# Estimates from a network trained on simulations for possibly hypothetical materials (not first-principles results)

| Formula | Symmetry | Theory | Result |
|---|---|---|---|
| CsLu2AgS4 | Cmcm | ML-HSE06 | estimated least direct gap 2.5 eV |
| Zr2Se3 | P2_1/m | ML-r2SCAN+rVV10 | Young's modulus 89 GPa |